Machine-learning estimates, not calculations

Crystal	Functional	W_sep [J m-2]
cubic lead sulfide (100)/monoclinic XeF3(11-1) interface	ML-estimated r²SCAN+rVV10	1.16